Compound, Space group, Case, Theory, Remark, Result
amorphous Si45Y42Mg13 oxynitride with 36% N, -, -, ML-r²SCAN, a learned potential made the glass, energy of formation (E_form) -2.60 eV atom⁻¹
KNaPtO2, Pmmn, -, ML-r2SCAN+U and HSE06, -, low-frequency dielectric constant 7.7
P63/mmc Na3As(10-11) on I4mm Pb2ZrTiO6(110) [perovskite (100)], -, -, ML-r2SCAN+rVV10, this method failed a lab check, work of separation W_sep 1.35 J/m²
"amorphous SnO2–In2O3–GeO2 (63.6 mol% SnO2, 13.6 mol% In2O3, 22.7 mol% GeO2)", -, -, ML-r2SCAN+rVV10, a learned potential made the glass, E-modulus 112 GPa
SrInAlO4, Cmcm, Ca_Al, ML-HSE, further charges may be stable, (+/0) charge transition level above the VBM 0.44 eV
amorphous Mg65Lu30Sr5 oxide, -, -, ML-r2SCAN+rVV10, a learned potential made the glass, E-modulus 116 GPa
(310) CsRbFePb surface, Pnma, -, ML-r²SCAN, -, surface energy γ 0.19 J/m²
SmPdGeBr7, P-1, -, ML-r2SCAN+rVV10, -, E_f -1.14 eV atom⁻¹
TiTa5C5, C2/m, -, ML-vdW-DF3-opt2, -, E_f -0.72 eV atom⁻¹
(010) NaZnGaSe3 surface, C2221, -, ML-r²SCAN, -, OH adsorption energy (r2SCAN) 0.90 eV
(100) TiRu2P3 surface, C2/m, -, ML-r²SCAN, -, workfunction 4.90 eV
ML PtSe2 in contact with RuAl(110), -, -, ML-r2SCAN+rVV10 with HSE06 band edges, this method failed a lab check, ΦBn 1.11 eV
(001) Mn2FePtC surface, P4/mmm, -, ML-RPBE, -, ΔE_H (RPBE) -0.24 eV
CaMgScAg38Pb2, P-3m1, -, ML-r²SCAN, -, Drude plasma frequency 4.76 eV
BiSbCl8, P2, -, ML-r²SCAN, -, low-frequency dielectric constant 7.1
K2Li2SiO4, P-1, -, ML-r²SCAN, without LO-TO splitting, top zone-centre optical mode 953 cm-1